Estimated by a model fitted to DFT

Formula  Theory  Remark  W_sep [J m⁻²]
orthorhombic Cu2SnTe3 (101) on hexagonal Sc2O2S (0001)  estimated r2SCAN+rVV10  this method failed a lab check: work of separation  0.3
orthorhombic Ni2Si (101) on CsCl-type TiTc (111)  estimated r2SCAN+rVV10  -  4.5
P-3m1 Ag2F(10-10) on Pm-3m Sc3InN(110)  estimated r2SCAN+rVV10  -  3.5
orthorhombic PdSi (101) on rhombohedral InSe (0001)  estimated r2SCAN+rVV10  this method failed a lab check: work of separation  0.6
cubic Laves phase LuIr2 (110) on cubic CeO2 (110)  estimated r2SCAN+rVV10  this method failed a lab check: work of separation  2.3
cubic Li2Se (110) on hexagonal MoTe2 (0001)  estimated r2SCAN+rVV10  -  0.3
full-Heusler Co2MnSn (111) on hexagonal Nb2AlC (0001)  estimated r2SCAN+rVV10  -  5
TiSi2 (001) (Cmcm) on monoclinic Bi2O3 (010)  estimated r2SCAN+rVV10  this method failed a lab check: work of separation  0.9
P63/mcm Hf5Al3N(0001) on R-3m NaInSe2(01-12)  estimated r2SCAN+rVV10  this method failed a lab check: work of separation  2.2
CuAu (101)/B-ended MgB2 (10−14)  estimated r2SCAN+rVV10  this method has passed no lab check, and failed one on pairs that react  2.1
orthorhombic IrSi (101) on rhombohedral KPrO2 (10-14)  estimated r2SCAN+rVV10  this method failed a lab check: work of separation  1
hexagonal WN (10-10) on trigonal Mg3Sb2 (10-11)  estimated r2SCAN+rVV10  this method failed a lab check: work of separation  0.7
AgMg (110)/baddeleyite-structured HfO2 (111)  estimated r2SCAN+rVV10  this method failed a lab check: a work of adhesion's change between two substrates  0.9
I4/mmm VNi3(001) on Cmc21 SrBi2Ta2O9(100)  estimated r2SCAN+rVV10  this method failed a lab check: work of separation  3.2
Cmcm TaB(001) on R-3m Bi(0001)  estimated r2SCAN+rVV10  -  1.6
trigonal Ni2In3 (0001) on anti-ThCr2Si2-type La2BiO2 (101)  estimated r2SCAN+rVV10  -  1.4
cubic Ir (111) on NaCl-type TbAs (100)  estimated r2SCAN+rVV10  -  3
cubic SnTe (111) on tetragonal TlSe (100)  estimated r2SCAN+rVV10  -  0.3
cubic CoAl (110) on rhombohedral Sb2TeSe2 (0001)  estimated r2SCAN+rVV10  this method failed a lab check: work of separation  1.2
P4/mmm CoPt(100) on Fm-3m ZrO2(111)  estimated r2SCAN+rVV10  this method failed a lab check: work of separation  1.4
cubic C (100) on hexagonal ZnS (0001)A [4H polytype]  estimated r2SCAN+rVV10  -  2.6
cubic LiZn (110) on orthorhombic CaTiO3 (100)  estimated r2SCAN+rVV10  this method failed a lab check: work of separation  1.2
CrB-type TaB (010) on orthorhombic Ag3Sn (001)  estimated r2SCAN+rVV10  -  3.4
rhombohedral RbTmS2 (10-11) on rhombohedral KYS2 (10-11)  estimated r2SCAN+rVV10  -  1.2